Sn10Y16GeTe4 in P4/mbm was studied in ML-DFT-r2SCAN, where its Young's modulus equals 100 GPa.
Within ML-DFT-r2SCAN, RaTm2S4 in Pnma is found to have a Young's modulus of 92 GPa.
Ti2Ga4Ca in P-6m2 was studied in ML-DFT-r2SCAN, where its Young's modulus equals 130 GPa.
Within ML-r²SCAN+rVV10, Np2Hf2Ba3KO12 in P-4m2 is found to have a Young's modulus of 205 GPa.
Within ML-DFT-r2SCAN, La7Ta3 in P63mc is found to have a Young's modulus of 42.8 GPa.
V6RuBiRa4O22 in P1 was studied in ML-DFT-r2SCAN, where its Young's modulus equals 71 GPa.
Within ML-DFT-r2SCAN, Mo4Ti3PtAg24Se32 in Cm is found to have a Young's modulus of 18.8 GPa.
Ta8Ni3Fe in Pmmn was studied in ML-DFT-r2SCAN, where its Young's modulus equals 232 GPa.
Within ML-DFT-PBEsol, ZnNi4PtB2 in Pmn21 is found to have a Young's modulus of 211 GPa.
Within ML-DFT-r2SCAN, Tc4Si7 in P-4c2 is found to have a Young's modulus of 351 GPa.
C15H15NO in P21 was studied in ML-r²SCAN+rVV10, where its Young's modulus equals 13.4 GPa.
Within ML-DFT-r2SCAN, Mg2Pd4Ga3 in C2/m is found to have a Young's modulus of 97 GPa.